# Predictions of a model fitted to DFT for real and hypothetical materials

When the C_Cd defect in monoclinic CdC4O4·2H2O in P21/c, #14 is calculated with ML-r2SCAN with HSE06 band edges (remark: further charges may be stable), the transition level above valence band (0/-1) is 3.33 eV.

We ran ML-r2SCAN+rVV10 on the La2O3(0001)–Ta(110) interface (remark: this method failed a lab check) and found that its work of separation is 1.73 J/m².

We ran ML-r2SCAN on amorphous Ba54Hf39Ti7 oxide (remark: a learned potential made the glass) and found that its static dielectric constant is 15.1.

We ran ML-HSE06 + spin-orbit coupling on In0.125Ga0.875As/Al0.3125Ga0.6875As0.5Sb0.5 on GaAs(110) (remark: this method failed a lab check) and found that its electron barrier from the first layer into the second is 0.27 eV.

We ran ML-r2SCAN on amorphous Y95Al5 oxide (remark: a learned potential made the glass) and found that its static dielectric constant is 17.8.

We ran ML-r2SCAN on largely disordered Si3La/a-Al2O3, with 2 interfacial O atoms per nm² (remark: a learned potential made the glass; this method failed a lab check) and found that its effective work function is 3.53 eV.

We ran ML-r2SCAN+U on the (10-14) surface plane of rhombohedral AlBa2FeMo2O24P6 in R3, #146 and found that its surface energy is 0.84 J/m².

We ran ML-r2SCAN on rhombohedral Fe6Nb4V3 in R-3m, #166 and found that its plasma frequency is 2.38 eV.

We ran ML-r2SCAN+rVV10 with HSE06 band edges on the Sr_Cs defect in hexagonal CsGd2RbTe4 in P-6m2, #187 (growth conditions most conducive to defect formation) (remark: further charges may be stable) and found that its formation energy with Fermi level in mid gap is 0.13 eV.

When tetragonal NiRh2Sc2 in P4/mbm, #127 is calculated with ML-r2SCAN, the formation energy is -0.69 eV per atom.

When tetragonal Ba3F12O2RaTi2 in P4/mbm, #127 is calculated with ML-r2SCAN, the electronic permittivity is 2.71.

We ran ML-HSE06 + spin-orbit coupling on the interface of MgS0.4375Se0.3125Te0.25 with ZnS1−xSex (x = 0.75) on a (110) InP substrate (remark: this method failed a lab check) and found that its electron barrier from the first layer into the second is -0.79 eV.

We ran ML-r2SCAN+rVV10 on ML BiOI contacted by Ag(100) and found that its unrelaxed work of separation is 0.50 J/m².

When the rutile-structured GeO2(110)–Ba(110) interface is calculated with ML-r2SCAN+rVV10 with HSE06 band edges, the electron barrier is 0.11 eV.

When RbTl5Br6 in C2/m is calculated with ML-r2SCAN+rVV10, the mean electron effective mass is 0.43 electron masses.

We ran ML-r2SCAN on Pb3Bi on amorphous ZrO2 with 4.5 O/nm² between them (remark: a learned potential made the glass) and found that its unrelaxed work of separation is 2.57 J/m².

When the Va_Mg⁰ defect in orthorhombic MgO3Ti in Pnma, #62 (Mg-rich conditions) is calculated with ML-r2SCAN, the formation energy is 8.59 eV.

When the TaAs2(20-1)/SiO2(100) (I-42d) interface, fit 2 is calculated with ML-r2SCAN+rVV10 with HSE06 band edges (remark: this method failed a lab check), the electron barrier is 3.19 eV.

We ran ML-HSE06 on orthorhombic Na4NbO3Te9V3 in Pca21, #29 and found that its predicted band gap is 0.77 eV.

When orthorhombic F12Sc2Sr2Zn in Cccm, #66 (at a temperature of 300 K) is calculated with ML-r2SCAN, the isotopically pure lattice thermal conductivity is 1.72 W/(m K).

When the F_O defect in orthorhombic BaGeO3 is calculated with ML-r2SCAN with HSE06 band edges (remark: further charges may be stable), the transition level above valence band (+1/0) is 3.82 eV.

We ran an ML model of a dielectric-dependent hybrid + spin-orbit coupling on the interface of SrZrxTi1−xO3 (x = 0.5) with CaSnO3 on a (001) PrScO3 substrate (remark: this method failed a lab check) and found that its electron barrier from the first layer into the second is -0.50 eV.

When Y0.35Si0.34Ta0.31Ox glass is calculated with an ML model of a learned potential, the density is 5.12 g/cm³.

We ran ML-HSE06 on monoclinic AsO5Sb in C2/c, #15 and found that its predicted band gap is 4.04 eV.